Estimated by a model fitted to DFT

## alpha-quartz SiO2 [P3221], interstitial Cu next to interstitial K
ML-predicted hybrid DFT (HSE06) results
association energy for Fermi level at the conduction band minimum (energy released on pairing): 0.01 eV